Crystal  Symmetry  System  Theory  Remark  Result
N₁₁H₁₈Bi₄  P2₁, No. 4  -  ML-r²SCAN+rVV10  -  predicted band gap 0.04 eV
BaTe3O10  P21/c  Y on Ba's site, in the growth that favours it most  ML-r²SCAN with HSE06 band edges  further charges may be stable  formation energy with Fermi level in mid gap 1.14 eV
trigonal K₂GeF₆  -  oxygen on the fluorine site (OF)  ML-r²SCAN with HSE06 band edges  further charges may be stable  transition level above valence band (0/-1) 4.82 eV
Ho₂O₂Se(0001) (P3̄m1)/SiO₂(101̄0) (P3₂21) heterostructure  -  -  ML-r²SCAN+rVV10 with HSE06 band edges  4f levels left out  valence offset (film less substrate) 3.30 eV
Mg3Ga6Te2S13  R3  (02-21) surface, from the bulk band edges  ML-HSE06  -  ionization potential 6.31 eV
ScNiSb(100) (F4̄3m)/GdNbO₄(010) (C2/c) interface  -  -  ML-r²SCAN+rVV10  this method failed a lab check  work of separation 1.05 J/m²
ordered Mg₀.₂₅Hg₀.₇₅S  P4̄3m, No. 215  lithium on the magnesium site (LiMg), in the growth that favours it most  ML-r²SCAN+rVV10 with HSE06 band edges  further charges may be stable  formation energy with Fermi level in mid gap 0.36 eV
Ruddlesden–Popper Li₂CaTa₂O₇  Pnma, No. 62  -  ML-r2SCAN  -  static dielectric constant 48.9
antiperovskite Na₃OI  -  fluorine on the oxygen site (FO), in the growth that favours it most  ML-r²SCAN+rVV10 with HSE06 band edges  further charges may be stable  formation energy with Fermi level in mid gap -0.54 eV
Cr  Im3̄m, No. 229  dilute solid solution of silicon  ML-r2SCAN  -  heat of solution from its element -0.51 eV
Sr-terminated SrSnO₃(010) (orthorhombic perovskite structure)–Sn(100) interface  -  -  ML-r²SCAN+rVV10  this method failed a lab check  work of separation 0.62 J/m²
BiSb  C2/m, No. 12  -  ML-r²SCAN+rVV10  -  formation energy 0.04 eV per atom
Sr0.5Ca0.5Zr0.75Ti0.25O3/YScO3 on K0.5Ag0.5TaO3(001)  -  -  an ML model of a dielectric-dependent hybrid + spin-orbit coupling  this method failed a lab check  electron barrier from the first layer into the second 2.17 eV
Cu3NiPt2ZnAl2  Amm2  -  ML-r2SCAN  -  bulk modulus 173 GPa
RuGa on top of AlP(001)  -  -  ML-r²SCAN with HSE06 band edges  this method failed a lab check  electron barrier 0.81 eV
TlBiS (1 0 0) surface  Ccc2, No. 37  -  ML-r2SCAN  -  ionization potential 4.41 eV
amorphous Al51Sc44Y5 oxynitride with 6% N  -  -  an ML model of a learned potential  -  density 3.51 g/cm³
Na4PbO4  P-1  V on Pb's site  ML-r²SCAN with HSE06 band edges  further charges may be stable  transition level above valence band (0/-1) 3.19 eV
RaCoF₆  C2/m, No. 12  -  ML-r²SCAN+U  -  mean electron effective mass 21.6 electron masses
Pm-3m NbIr3(100) on F-43m BAs(100), fit 2  -  -  ML-r²SCAN+rVV10  this method failed a lab check  work of separation 3.94 J/m²
CrIrBr₆  Pmmn, No. 59  -  ML-r²SCAN+U+rVV10  -  mean electron effective mass 3.7 electron masses
WO₂(100) (tugarinovite structure)–Ir(111) interface  -  -  ML-r²SCAN+rVV10  this method failed a lab check  work of separation 2.21 J/m²
Ti2OSe2  P63/m  -  ML-r²SCAN+rVV10  -  formation energy -1.95 eV per atom
HfGa₂ on top of β-Ga₂O₃(001)  -  -  ML-r²SCAN with HSE06 band edges  this method failed a lab check  electron barrier -0.05 eV